Cs2TeCl6(110) [Fm-3m] covered by AlGaAs2(100) [P-4m2] [zincblende (110)]; ML-r2SCAN+rVV10 with HSE06 band edges; valence offset (film less substrate): 2.34 eV
SbO(TaO4) (C2/c, No. 15); ML-DFT-r2SCAN; electronic permittivity: 4.39
TlVO(SO4)2 (P2_12_12_1, No. 19), F_{O}; ML-DFT-HSE06 (remark: further charges may be stable); transition level above valence band (+1/0): 1.41 eV
magnesium orthosilicate (Pmma, No. 51), Si vacancy hopping, ion charge: 2, path: the easiest; ML-HSE06 on a learned potential's paths; migration barrier: 1.78 eV
Ca5Pb2O8 (Immm, No. 71); ML-DFT-r2SCAN (remark: without LO-TO splitting); top optical phonon: 532 cm-1
palladium(11-20) surface (P6_3/mmc, No. 194); ML-r2SCAN+rVV10; work function: 5.03 eV
P4ON6 (Pnnm), Ni on N's site; ML-r2SCAN+rVV10 with HSE06 band edges (remark: further charges may be stable); transition level above valence band (0/-1): 3.09 eV
Y5Sn3/ZnO(0001) stack; ML-r2SCAN with HSE06 band edges (remark: this method failed a lab check); electron barrier: -0.50 eV
amorphous In5Te71Si24; ML-r2SCAN+rVV10 (remark: a learned potential made the glass); density: 4.80 g/cm³
Nb6AuTe (Cmcm), (011) surface; ML-DFT-r2SCAN; surface energy: 1.69 J/m2
Cs4V2O3S4 (Pnma); ML-r2SCAN+rVV10; estimated band gap: 2.01 eV
Cmcm YSi(001) on I4mm BaSrTi2O6(110) [perovskite (100)]; ML-r2SCAN+rVV10 with HSE06 band edges (remark: this method failed a lab check); electron barrier: 0.09 eV